Surrogate-model predictions

fluorite-type NiSi2(111)/orthorhombic GeSe(100) | ML-predicted r2SCAN+rVV10 (remark: this method failed a lab check: work of separation) | work of separation 0.68 J/m²
P-3m1 Ti2O(01-11) on Cmce KO(111) | ML-predicted r2SCAN+rVV10 (remark: this method failed a lab check: work of separation) | work of separation 0.35 J/m²
cubic LaRu2(110)/cubic Co2MnGa(110) | ML-predicted r2SCAN+rVV10 | work of separation 3.92 J/m²
Re(0001)/Al-terminated Ta2AlC(0001) stack | ML-predicted r2SCAN+rVV10 (remark: this method has passed no lab check, and failed one on pairs that react) | work of separation 4.29 J/m²
fcc Co(111)/η′-Cu6Sn5(110) | ML-predicted r2SCAN+rVV10 | work of separation 2.69 J/m²
P42/nmc HfO2(101) on R-3m RbErS2(0001) | ML-predicted r2SCAN+rVV10 | work of separation 0.27 J/m²
TiSi2(111) [Fddd]/trigonal BaMg2Sb2(10-11) | ML-predicted r2SCAN+rVV10 (remark: this method failed a lab check: work of separation) | work of separation 0.98 J/m²
fcc Ni(100)/hexagonal ZrNi3(10-11) | ML-predicted r2SCAN+rVV10 | work of separation 4.25 J/m²